# Neural-network predictions for known or invented materials

Task: estimate the ML-r²SCAN result for W$_{6}$Nb$_{4}$Mg$_{6}$YCa$_{5}$ in Cm.
Answer: resistivity times mean free path along best axis 17.9 ×10⁻¹⁶ Ω m²

Q: What does ML-r²SCAN give for Cd$_{2}$Au$_{4}$Pr in I4/mmm?
A: The resistivity times mean free path along best axis is 13.9 ×10⁻¹⁶ Ω m².

Q: What does ML-r²SCAN give for Pd$_{3}$Sn$_{21}$Cu$_{3}$Zn$_{5}$Sr$_{8}$ in P$\bar{4}$m2?
A: The resistivity times mean free path along best axis is 17.4 ×10⁻¹⁶ Ω m².

Q: What does ML-r²SCAN give for CuIrZrHf in Amm2?
A: The resistivity times mean free path along best axis is 12.6 ×10⁻¹⁶ Ω m².

Task: estimate the ML-r²SCAN result for Zr$_{2}$ScAg$_{2}$Te$_{6}$ in P4/mmm.
Answer: resistivity times mean free path along best axis 28.8 ×10⁻¹⁶ Ω m²

Q: What does ML-r2SCAN+rVV10 give for La$_{4}$As$_{2}$TeS in P$\bar{1}$?
A: The resistivity times mean free path along best axis is 21.9 ×10⁻¹⁶ Ω m².

Task: estimate the ML-r²SCAN result for Ru$_{2}$CrP$_{9}$ in P4/mmm.
Answer: resistivity times mean free path along best axis 44.0 ×10⁻¹⁶ Ω m²

Task: estimate the ML-r²SCAN result for HfTe$_{5}$ in Cmmm.
Answer: resistivity times mean free path along best axis 236 ×10⁻¹⁶ Ω m²

Q: What does ML-r²SCAN give for PtIr$_{2}$V in Amm2?
A: The resistivity times mean free path along best axis is 10.4 ×10⁻¹⁶ Ω m².

Task: estimate the ML-r²SCAN result for Hf3TiZn2Cu2Sn6Au6 in Pm.
Answer: resistivity times mean free path along best axis 22.0 ×10⁻¹⁶ Ω m²

Task: estimate the ML-r2SCAN+rVV10 result for Ag$_{3}$Cd$_{2}$B$_{30}$As$_{2}$ in Imm2.
Answer: resistivity times mean free path along best axis 31.7 ×10⁻¹⁶ Ω m²

Task: estimate the ML-r²SCAN result for Sr$_{4}$ZnGe$_{4}$Au$_{7}$ in Pnma.
Answer: resistivity times mean free path along best axis 20.5 ×10⁻¹⁶ Ω m²

Q: What does ML-r²SCAN give for Nb2PdIn in Ama2?
A: The resistivity times mean free path along best axis is 12.1 ×10⁻¹⁶ Ω m².

Q: What does ML-r²SCAN give for GaPtV in Cm?
A: The resistivity times mean free path along best axis is 12.4 ×10⁻¹⁶ Ω m².

Task: estimate the ML-r²SCAN result for BaNi2Ga in P63/mmc.
Answer: resistivity times mean free path along best axis 10.4 ×10⁻¹⁶ Ω m²

Task: estimate the ML-r²SCAN result for Sr2Ca5Pd2 in Cmce.
Answer: resistivity times mean free path along best axis 31.5 ×10⁻¹⁶ Ω m²

Q: What does ML-r²SCAN give for BMg3Zn12 in P4/mmm?
A: The resistivity times mean free path along best axis is 8.9 ×10⁻¹⁶ Ω m².

Q: What does ML-r²SCAN give for Y4MgNbVSb in Pmm2?
A: The resistivity times mean free path along best axis is 25.4 ×10⁻¹⁶ Ω m².

Q: What does ML-r²SCAN give for Hf2Ni3Sn2 in R3m?
A: The resistivity times mean free path along best axis is 24.0 ×10⁻¹⁶ Ω m².

Q: What does ML-r²SCAN give for Rh$_{6}$PtV$_{3}$Ti$_{5}$ in P2$_{1}$/m?
A: The resistivity times mean free path along best axis is 17.0 ×10⁻¹⁶ Ω m².

Q: What does ML-r²SCAN give for Ti$_{2}$Pd$_{2}$Cu$_{2}$GeMg in P$\bar{4}$m2?
A: The resistivity times mean free path along best axis is 17.9 ×10⁻¹⁶ Ω m².

Q: What does ML-r²SCAN give for Ag$_{2}$Ni$_{2}$Fe$_{2}$La$_{5}$Ba$_{5}$ in Pbam?
A: The resistivity times mean free path along best axis is 34.1 ×10⁻¹⁶ Ω m².

Q: What does ML-r²SCAN give for Au$_{2}$La$_{2}$Ge$_{3}$ in Cmcm?
A: The resistivity times mean free path along best axis is 26.7 ×10⁻¹⁶ Ω m².

Q: What does ML-r²SCAN give for Ca2RhSi in P42/mmc?
A: The resistivity times mean free path along best axis is 13.8 ×10⁻¹⁶ Ω m².

Q: What does ML-r²SCAN give for PtRuCuTa in Pmmm?
A: The resistivity times mean free path along best axis is 23.5 ×10⁻¹⁶ Ω m².

Q: What does ML-r²SCAN give for CaMo$_{6}$V$_{2}$ in P2/m?
A: The resistivity times mean free path along best axis is 10.2 ×10⁻¹⁶ Ω m².

Q: What does ML-r²SCAN give for YPdAl in Pnma?
A: The resistivity times mean free path along best axis is 15.6 ×10⁻¹⁶ Ω m².

Task: estimate the ML-r²SCAN result for Pt$_{5}$Co$_{3}$Zr$_{3}$ in P$\bar{4}$m2.
Answer: resistivity times mean free path along best axis 19.2 ×10⁻¹⁶ Ω m²

Q: What does ML-r²SCAN give for Sr2SiIn2 in Cmce?
A: The resistivity times mean free path along best axis is 17.4 ×10⁻¹⁶ Ω m².

Q: What does ML-r²SCAN give for Zn$_{7}$CuCa$_{2}$ in P$\bar{4}$m2?
A: The resistivity times mean free path along best axis is 8.7 ×10⁻¹⁶ Ω m².

Q: What does ML-r²SCAN give for Pt$_{4}$SnFe$_{9}$Ta$_{3}$ in P6$_{3}$/mmc?
A: The resistivity times mean free path along best axis is 18.8 ×10⁻¹⁶ Ω m².

Q: What does ML-r²SCAN give for Ag$_{10}$Cr$_{6}$Te$_{17}$ in P1?
A: The resistivity times mean free path along best axis is 43.8 ×10⁻¹⁶ Ω m².